Surrogate-model predictions

Compound	Theory	Remark	Result
hexagonal Co (0001)/cubic GeTe (110)	surrogate r²SCAN+rVV10	this method failed a lab check: work of separation	interface separation energy 1.86 J m⁻²
Pd13Te3 (100)/YNiBi (100)	surrogate r²SCAN+rVV10	this method failed a lab check: work of separation	interface separation energy 2.5 J m⁻²
Cd2GeAs4 (100)/KErTe2 (0001)	surrogate r²SCAN+rVV10	-	interface separation energy 0.33 J m⁻²
TaRu (110)/Mg (10-10)	surrogate r²SCAN+rVV10	-	interface separation energy 2.79 J m⁻²
Pnma GdAlO3(100) on R3c BiAlO3(11-20)	surrogate r²SCAN+rVV10	-	interface separation energy 3.31 J m⁻²
Co (0001) on a BaF2 (111) substrate	surrogate r²SCAN+rVV10	this method failed a lab check: a work of adhesion's change between two substrates	work of interfacial separation per unit area 0.51 J m⁻²
Pbam Ru5Si3(010) on I4/mcm AgAuF4(110)	surrogate r²SCAN+rVV10	this method failed a lab check: work of separation	interface separation energy 2.59 J m⁻²
NiMnSb (111)/Nb6C5 (11-1)	surrogate r²SCAN+rVV10	-	interface separation energy 3.5 J m⁻²
PbSe (100)/Ba3P4 (110)	surrogate r²SCAN+rVV10	-	interface separation energy 0.67 J m⁻²
Ar (111)/Cu2CdSiTe4 (001)	surrogate r²SCAN+rVV10	-	interface separation energy 0.14 J m⁻²
GaSb (111)A/hexagonal BN (0001)	surrogate r²SCAN+rVV10	-	interface separation energy 0.31 J m⁻²
P63mc MoN(11-20) on I41/amd Sn(101)	surrogate r²SCAN+rVV10	-	interface separation energy 2.09 J m⁻²